Estimates for ideal, clean interfaces

Pnma ZrPtGe(100) grown on Fm-3m Co2MnGa(110) | ML-estimated r2SCAN+rVV10 | work of separation 3.76 J/m²
P6_3/mmc Er(0001) grown on R-3m NaScO2(0001) | ML-estimated r2SCAN+rVV10 (remark: this method failed a lab check: work of separation) | work of separation 0.96 J/m²
P-3m1 Hf2N2S(0001) grown on Cmcm CaSO4(100) | ML-estimated r2SCAN+rVV10 | work of separation 0.77 J/m²
P-6m2 WC(10-11) grown on P4_2/nmc HfO2(101) | ML-estimated r2SCAN+rVV10 (remark: this method failed a lab check: work of separation) | work of separation 2 J/m²
Pbam PbZrO3(001) grown on P6_3/mmc InGaO3(11-20) | ML-estimated r2SCAN+rVV10 | work of separation 2.07 J/m²
P6_3/mmc Hf3Al3C5(0001) grown on P4_2/mnm TiO2(110) | ML-estimated r2SCAN+rVV10 (remark: this method failed a lab check: work of separation) | work of separation 2.35 J/m²
Pm-3m CoAl(110) grown on Pnma Ca2Ge(001) | ML-estimated r2SCAN+rVV10 (remark: this method failed a lab check: work of separation) | work of separation 1.72 J/m²
I4/mmm VNi3(112) on R-3m BaGeF6(01-12) | ML-estimated r2SCAN+rVV10 (remark: this method failed a lab check: work of separation) | work of separation 0.75 J/m²
P-6m2 TaN(10-11) grown on Fm-3m MgO(100) | ML-estimated r2SCAN+rVV10 (remark: this method failed a lab check: work of separation) | work of separation 1.01 J/m²
Mg(0001)/BaO-ended BaZrO3(001) interface | ML-estimated r2SCAN+rVV10 (remark: this method failed a lab check: a work of adhesion's change between two substrates) | work of separation 0.6 J/m²
P-62m CaAgAs(10-10) grown on Cmcm DyCl3(001) | ML-estimated r2SCAN+rVV10 | work of separation 0.75 J/m²
P4/nmm LaCuOS(001) grown on Aem2 Bi2TeO5(100) | ML-estimated r2SCAN+rVV10 | work of separation 0.97 J/m²
P-3m1 HfSe2(0001) grown on R-3m NaRhO2(0001) | ML-estimated r2SCAN+rVV10 | work of separation 0.79 J/m²
P-3m1 Ta2C(10-10) on P2/c ScTaO4(110) | ML-estimated r2SCAN+rVV10 (remark: this method failed a lab check: work of separation) | work of separation 3.02 J/m²
P6_3mc CdS(11-20) grown on Cmcm CaSO4(010) | ML-estimated r2SCAN+rVV10 | work of separation 0.51 J/m²
Fm-3m Au(111) grown on P2_12_12_1 GeF2(101) | ML-estimated r2SCAN+rVV10 (remark: this method failed a lab check: work of separation) | work of separation 0.56 J/m²
P6/mmm LaCu2(10-11) grown on I4_1/a BaMoO4(101) | ML-estimated r2SCAN+rVV10 (remark: this method failed a lab check: work of separation) | work of separation 1.01 J/m²
P6_3/mmc Hf(10-10) grown on Fm-3m Cu(111) | ML-estimated r2SCAN+rVV10 | work of separation 3.7 J/m²
P6_3mc MoN(10-10) grown on P4/nmm ThOTe(001) | ML-estimated r2SCAN+rVV10 (remark: this method failed a lab check: work of separation) | work of separation 0.67 J/m²
P6/mmm NbAu2(11-20) grown on Im-3m Na(100) | ML-estimated r2SCAN+rVV10 | work of separation 1.62 J/m²
Pm-3m MgAg(100) grown on Immm LiC(101) | ML-estimated r2SCAN+rVV10 (remark: this method failed a lab check: work of separation) | work of separation 0.95 J/m²
Pm-3n Nb3Pt(100) grown on Fm-3m NbN(100) | ML-estimated r2SCAN+rVV10 | work of separation 3.31 J/m²
Pnma Ni2Si(101) grown on F-43m BN(110) | ML-estimated r2SCAN+rVV10 (remark: this method failed a lab check: work of separation) | work of separation 1.68 J/m²
Pnma Co2Si(101) grown on Cmcm TiSi2(001) | ML-estimated r2SCAN+rVV10 | work of separation 4.31 J/m²